This document contains no calculations or measurements, only machine-learned estimates of what each named method would give. Some random noise has been added.

For reference, the ML-predicted HSE06 interstitial trapping energy for the Li interstitial added to a vacancy with one B on neighbouring lattice sites in Si (remark: all defects neutral) is 2.2 eV.
For reference, the ML-predicted HSE06 neutral-interstitial binding energy for O at an interstitial site held at a cluster of one Bi substituted next to a vacancy in silicon is about 1.7 eV.
Within the ML-predicted HSE06 approximation, the neutral binding energy (referenced to the two isolated neutral defects, positive if pairing is favoured) for Na on the Si sublattice and the B_i defect on neighbouring sites in SiGe takes the value 4.5 eV.
For N at an interstitial site added to a complex of one vacancy and one Mg on adjoining lattice sites in germanium (remark: all defects neutral), we find the ML-predicted HSE06 binding energy of the added interstitial to be about 3.3 eV.
Within the ML-predicted HSE06 approximation, the pair binding energy (energy of the isolated neutral defects minus that of the neutral pair) for Ru occupying one Si site in the first coordination shell of the Se-on-Ge substitution in SiGe takes the value 2.1 eV.
Our ML-predicted HSE06 estimate of the pair binding energy (energy of the isolated neutral defects minus that of the neutral pair) for one Ru atom in place of a host Si atom and a single Al interstitial side by side in Si is 2.48 eV.
Evaluating the neutral-pair binding energy (positive when the pair is more stable than its separate neutral parts) for substitutional As directly beside a single Ta interstitial in silicon with ML-predicted HSE06 gives 0.25 eV.
For a system consisting of the Na_Si substitutional defect directly beside an empty Ge lattice site in SiGe, ordered as zinc blende (the real alloy is random), the ML-predicted HSE06 binding energy (cost of moving the two defects far apart, all species neutral) is about 2.22 eV.
Note that the ML-predicted HSE06 sequential binding energy (energy with which the preformed neutral cluster holds one further neutral interstitial) for the defect in germanium made by adding the Cu interstitial to a complex of one vacancy and two Be on adjoining lattice sites is about 2.5 eV.
System: a pair of adjacent defects in SiGe (F-43m) comprising Pt substituting for Si and the Ru interstitial; functional: ML-predicted HSE06; binding energy (separated minus paired, all defects neutral): 1.4 eV.
With exchange and correlation described by ML-predicted HSE06, the defect-pair binding energy for the nearest-neighbour configuration of the Pt interstitial and interstitial Al in Si (Fd-3m) (remark: all defects neutral) is 0.77 eV.
What does ML-predicted HSE06 give for the pair binding energy of the F-on-Ge substitution and Pd on the Ge sublattice in adjacent positions in the SiGe (F-43m) lattice (remark: all defects neutral)? 1.0 eV.
Method: ML-predicted HSE06; property: association energy (energy released on pairing, with all species neutral); structure: Na at an interstitial site and Li occupying one Ge site on neighbouring sites in SiGe, ordered as zinc blende (the real alloy is random); value: 2.0 eV.
Property: total vacancy-dopant binding energy; system: a dopant-vacancy complex of composition NAl2V in Si (Fd-3m) (remark: all defects neutral); ML-predicted HSE06 value: 4.6 eV.
